Si4B4O7N4H2 (space group P-1); ML-r2SCAN; average electron effective mass 0.93 mₑ
monoclinic calcium manganese iron oxide (CaMnFeO₄) (space group Cm); ML-r²SCAN+U; average electron effective mass 1.60 mₑ
Nb8H18N10Sn2 (space group P-1); ML-r²SCAN+rVV10; average electron effective mass 1.30 mₑ
trigonal BiPoI (space group P3m1); ML-r²SCAN+rVV10; average electron effective mass 0.143 mₑ
tetragonal Tl₃Cu₂AlMo₄O₁₆ (space group I4̄2d); ML-r²SCAN+U; average electron effective mass 7.1 mₑ
SiTe4P6Se19 (space group Cmm2); ML-r²SCAN+rVV10; average electron effective mass 1.48 mₑ
monoclinic Na₂SrI₂Br₂ (space group C2/m); ML-r²SCAN+rVV10; average electron effective mass 0.40 mₑ
trigonal barium copper aluminum sulfide (BaCuAlS₃) (space group P3); ML-r2SCAN; average electron effective mass 0.56 mₑ
Pd10Si3O16 (space group R-3m); ML-r²SCAN+U; average electron effective mass 3.5 mₑ
triclinic TlMo(PO₄)₃ (space group P1̄); ML-r2SCAN; average electron effective mass 2.37 mₑ
tetragonal zinc silver zirconium fluoride (ZnAg₂ZrF₈) (space group I4̄); ML-r2SCAN; average electron effective mass 0.58 mₑ
orthorhombic TlLi₂(NO₃)F₂ (space group Pbcn); ML-r2SCAN; average electron effective mass 4.3 mₑ
rhombohedral Co₂Br₂O₇ (space group R3m); ML-r2SCAN; average electron effective mass 2.66 mₑ
Ca2MgCr2O8·2H2O (space group P-1); ML-r²SCAN+U; average electron effective mass 6.8 mₑ
triclinic C₃₈H₃₈O₄ (space group P1̄); ML-r²SCAN+rVV10; average electron effective mass 6.8 mₑ
triclinic CsHgI₂F (space group P1); ML-r²SCAN+rVV10; average electron effective mass 0.50 mₑ
monoclinic lead vanadium oxide (Pb₈V₇O₂₂) (space group C2/m); ML-r²SCAN+U; average electron effective mass 6.3 mₑ
tetragonal magnesium aluminum tin arsenide (MgAl₂SnAs₄) (space group I4̄2m); ML-r²SCAN+rVV10; average electron effective mass 0.233 mₑ
tetragonal chromium zirconium niobium oxide (CrZrNbO₆) (space group P4₂nm); ML-r²SCAN+U; average electron effective mass 1.67 mₑ
Rb2Ac2PaTe6 (space group C2/m); ML-r²SCAN+rVV10; average electron effective mass 7.7 mₑ
tetragonal sodium copper fluoride (Na₄CuF₆) (space group P4/mnc); ML-r2SCAN; average electron effective mass 18.8 mₑ
monoclinic Si₁₂H₁₄BaI₂N₂ (space group C2/c); ML-r²SCAN+rVV10; average electron effective mass 1.37 mₑ
orthorhombic CaSiS₃ (space group Pnma); ML-r2SCAN; average electron effective mass 0.80 mₑ
monoclinic KYP₄O₁₂ (space group P2₁); ML-r2SCAN; average electron effective mass 0.56 mₑ